These notes report only estimates from a machine-learned model of what the named methods would give, not calculations or measurements. Some random noise has been added.

The ML-HSE data give the binding energy Eb for neutral pair from neutral constituents (> 0 is attractive) for Cd on Zn's site next to interstitial Cl in wurtzite ZnO (P63mc) as 0.7 eV.
The ML-HSE result for the binding energy of the complex for neutral defects (isolated defects minus complex) of Wᵢ-H_Si in diamond cubic Si is 2.8 eV.
Evaluating the pair binding energy for neutral defects (> 0 is attractive) for P_Ge–Taᵢ in quartz-type GeO₂ with ML-HSE gives 0.4 eV.
For a nearest-neighbor S<sub>Si</sub>–Ni<sub>Si</sub> pair in zinc blende SiGe (F-43m, ordered alloy), ML-HSE gives the binding energy E<sub>b</sub> (positive if bound) for neutral pair from neutral constituents as about 1.73 eV.
ML-r2SCAN+rVV10 puts the interfacial work of separation for a film of Sn(100) on Hf-terminated HfB₂(0001) with 0.80 ML of N at the interface (remark: this method has passed no lab check, and failed one on pairs that react) at 1.0 J m⁻².
The segregation energy (negative when the best interface site is more stable than a site inside the semiconductor) obtained with ML-r²SCAN for substitutional Be on the Si site at the buried interface of Li-covered SiGe(110) (remark: an idealized interface) is -0.6 eV.
Density functional theory with ML-HSE puts the sequential binding energy (energy with which the preformed neutral cluster holds one further neutral interstitial) for diamond cubic Si containing a single Zn interstitial attached to the dopant-decorated vacancy GaV at about 4.7 eV.
Checked the ML-r2SCAN+rVV10 work of adhesion (energy per area to part the interface into relaxed surfaces, leaving the impurity where the energy is lower) for Re(0001) deposited over a sheet density of 2.3e14 F atoms per cm² on Pb-terminated PbTiO₃(100) (remark: this method failed a lab check: a work of adhesion's change between two substrates) and got about 0.8 J m⁻².
For a system consisting of amorphous HfTiO₄ on Si(100) with a single S interstitial at the interface (remark: an idealized interface; a learned potential made the glass), the ML-r²SCAN bulk-to-interface segregation energy is -1.7 eV.
According to ML-HSE, the binding energy (positive if they attract) (between neutral defects) for Ge-site Zr paired with C in an interstitial position in zinc-blende Si₀.₅Ge₀.₅ (F4̄3m, cubic, an ordered alloy) equals 2.2 eV.
Q: What is the ML-r²SCAN relaxed separation energy per unit area for Ca(001) deposited over Cl at an areal density of 13.4 nm^-2 on WC-terminated W₂C(110) (remark: not checked against measurements)? A: 0.9 J m⁻².
